Calculated results with some random noise added

With approximate HSE, we obtain for the Ti(Hf)-Mg(Hf) complex in Hf1 O4 Zr1 (space group Pc) (ordered alloy phase) (remark: the host may rearrange around Mg_Hf–Ti_Hf(+1); the host may rearrange around Mg_Hf(+1); a lower state of Mg_Hf(+1) may be missing) a binding energy Eb ((Mg(Hf)-Ti(Hf))⁺ formed from Mg(Hf)⁺ + Ti(Hf)⁰, positive if bound) of 0.42 eV. With approximate HSE, we obtain for the Ge(Ga)-Al(Ga) complex in hexagonal GaN a binding energy Eb ((Al(Ga)-Ge(Ga))⁺ formed from Al(Ga)⁰ + Ge(Ga)⁺, positive if bound) of -0.1 eV. With approximate r²SCAN, we obtain for interstitial nickel (Niᵢ) diffusion in orthorhombic Si₂N₂O (net charge 0) a [0 0 1] migration barrier of 0.67 eV. Calculations on C on O's site next to C on O's site in α-Al2O3 (space group R-3c) with approximate HSE (remark: a level of C_O–C_O may be missing) yield an ε(+/0) − Ev of 3.72 eV. Calculations on the Hᵢ-Zr(Al) complex in wurtzite AlN with approximate HSE yield a binding energy Eb (neutral pair from neutral constituents, positive if bound) of 4.08 eV. Calculations on As migration by the interstitial mechanism in SiC (space group F-43m) (3C, charge +1, unpaired electrons: 2) with approximate r²SCAN (remark: If the spin changes on the way, to 0 unpaired electrons, the barrier in r2SCAN could be as low as 3.18 eV; If the spin changes on the way, to 0 unpaired electrons, the barrier in HSE06 could be as low as 3.10 eV) yield a migration barrier in all three dimensions of 3.55 eV. With approximate HSE, we obtain for C on As's site next to N on As's site in zinc-blende GaAs (space group F-43m) a binding energy Eb ((C(As)-N(As))⁻ formed from C(As)⁻ + N(As)⁰, positive if bound) of -0.16 eV. Calculations on interstitial zirconium (Zrᵢ) diffusion in β-Ga₂O₃ (net charge +4) with approximate r²SCAN (remark: In r2SCAN a form with the displaced host atom further from the guest, or the host further rearranged, lies up to 0.2 eV below the lowest compact form) yield a [0 1 0] migration barrier of 1.36 eV.